Properties predicted by machine learning for possibly hypothetical materials

Compound  Space group  System  Functional  Remark  Result
MnO₈S₂  #147  -  ML-r2SCAN, with HSE06's ε∞  -  static dielectric constant κ 8.0
AuLaSe₃Sr  #63  -  ML-r2SCAN+rVV10  -  electron band mass 0.45 m_0
CrMn₂NSn  #123  -  ML-r2SCAN meta-GGA  -  shear modulus μ 62 GPa
Y2AuScS5  P-1  -  ML-r2SCAN meta-GGA  -  electron band mass 0.70 m_0
Ca₂CuMg₂P₃(0001) surface  #194  -  ML-r2SCAN+rVV10  -  surface energy per unit area 0.94 J/m2
Au₃O₆Pb  #148  -  ML-r2SCAN meta-GGA  -  compression modulus 77 GPa
AgNbO₃/LaAlO₃ interface, strained to Na₀.₅Ag₀.₅Ta₀.₅Nb₀.₅O₃ (001)  -  -  an ML model of a dielectric-dependent hybrid + SOC  this method failed a lab check  hole barrier from AgNbO₃ into LaAlO₃ 0.82 eV
TaMoN on top of ZnO(0001)  -  -  ML-r2SCAN with HSE06 band edges  this method failed a lab check  φ_Bn -0.62 eV
Cu₂NiSe₅  #55  -  ML-r2SCAN meta-GGA  -  predicted band gap E_g 0.00 eV
Ti5Ge3O  P63/mcm  -  ML-r2SCAN meta-GGA  -  ρ(300 K) 59 uOhm cm
Na₃NpO₆Sr₂  #12  -  ML-r2SCAN meta-GGA  -  electron band mass 18.1 m_0
melt-quenched amorphous AsSbS (atomic ratio As:Sb:S = 59:12:29)  -  -  ML-HSE06 hybrid DFT  a learned potential made the glass  predicted electronic gap not counting tail states 1.81 eV
F₃Y  #62  point defect Ti_Y, in the growth that favours it most  ML-r2SCAN with HSE06 band edges  further charges may be stable  defect formation energy E^f for a mid-gap Fermi level 1.04 eV
NNaO  #14  -  ML-r2SCAN meta-GGA  -  shear modulus μ 21.0 GPa
AuGeCrS  R3m  P on Cr's site  ML-r2SCAN with HSE06 band edges  further charges may be stable  ε(0/−) − E_v 0.76 eV
δ-Ni₂Si(101) on a tetragonal ScPO₄(110) substrate  -  -  ML-r2SCAN+rVV10 with HSE06 band edges  this method failed a lab check  φ_Bn 1.94 eV